These calculated values have been blurred a little, so none is exact

Q: What does approximate HSE06 give for a Nb–vacancy defect pair (Nb(Ti)–V(Ti)) in rutile (titanium(IV) oxide) (remark: sensitive to the host's soft mode)?
A: The binding energy (positive if they attract) (Fermi level at the host's own trapped electron's level) is 0.31 eV.

Q: What does approximate HSE06 give for an Al–N defect pair (Al(B)–N(B)) in h-boron nitride (P63/mmc, #194)?
A: The binding energy (positive if they attract) (Al_B(0) + N_B(+1) → Al_B–N_B(+1)) is 0.34 eV.

Q: What does approximate HSE06 give for a Cl–Ga defect pair (Cl(C)–Ga(Si)) in 4H-carborundum (P63mc, #186)?
A: The transition level above valence band (-1/-2) is 2.91 eV.

Task: estimate the approximate HSE06 result for a Hf–Si defect pair (Hf(Al)–Si(Al)) in θ-aluminum(III) oxide (C2/m, #12).
Answer: transition level above valence band (0/-1) 5.85 eV

Task: estimate the approximate HSE06 result for a vacancy–vacancy defect pair (V(O)–V(O)) in ferroelectric orthorhombic hafnium(IV) oxide.
Answer: transition level above valence band (+1/0) 3.69 eV

Task: estimate the approximate HSE06 result for a B–H defect pair (B(Ga)–H(i)) in ZB gallium monoarsenide.
Answer: binding energy (positive if they attract) (B_Ga(0) + H_i(+1) + e⁻ → B_Ga–H_i(0)) 1.13 eV

Q: What does approximate HSE06 give for Cl migration by the vacancy mechanism in Ga2O3 (C2/m) (β-phase, on O's site, paired with a vacancy of O, charge +1)?
A: The migration barrier (along [0 1 0]) is 4.3 eV.

Q: What does approximate r²SCAN give for diffusion of interstitial Zn in SnO (tin(II) oxide) (P4/nmm, #129) (tetragonal, 2+ charge state)?
A: The migration barrier (within the (0 0 1) plane) is 0.55 eV.